Estimates for ideal, clean interfaces

When Fm-3m Ca(110) on R-3m CsICl2(01-12) is calculated with ML-predicted r2SCAN+rVV10 (remark: this method failed a lab check: work of separation), the work of separation is 2.67 J m⁻².
When the Cu3Au (111)/Rh (100) interface is calculated with ML-predicted r2SCAN+rVV10, the work of separation is 3.84 J m⁻².
We ran ML-predicted r2SCAN+rVV10 on Pnma PdGe(111) on R-3m RbDyO2(10-11) (remark: this method failed a lab check: work of separation) and found that its work of separation is 1.27 J m⁻².
When R-3c LaCuO3(10-14) on P213 RhSi(110) is calculated with ML-predicted r2SCAN+rVV10, the work of separation is 3.01 J m⁻².
We ran ML-predicted r2SCAN+rVV10 on P63/mmc BaAgP(11-20) on F-43m InAs(111)A and found that its work of separation is 1.01 J m⁻².
We ran ML-predicted r2SCAN+rVV10 on the ZrTe2 (0001)/NiSi2 (110) interface and found that its work of separation is 0.39 J m⁻².
When the Al6Ge5 (10-11)/K3As (0001) interface is calculated with ML-predicted r2SCAN+rVV10, the work of separation is 1.03 J m⁻².
We ran ML-predicted r2SCAN+rVV10 on Fd-3m YRh2(111) on P6/mmm MgB2(10-10) and found that its work of separation is 3.7 J m⁻².
We ran ML-predicted r2SCAN+rVV10 on Im-3m Fe(100) on P4/nmm BiOF(001) (remark: this method failed a lab check: work of separation) and found that its work of separation is 0.89 J m⁻².
We ran ML-predicted r2SCAN+rVV10 on the YB2 (10-10)/CsCl (110) interface (remark: this method failed a lab check: work of separation) and found that its work of separation is 0.73 J m⁻².
We ran ML-predicted r2SCAN+rVV10 on P-3m1 Ti2O(10-10) on P4/nmm PrOI(001) (remark: this method failed a lab check: work of separation) and found that its work of separation is 0.81 J m⁻².
When Fm-3m LaBi(100) on Fm-3m K2SiF6(111) is calculated with ML-predicted r2SCAN+rVV10 (remark: this method failed a lab check: work of separation), the work of separation is 0.29 J m⁻².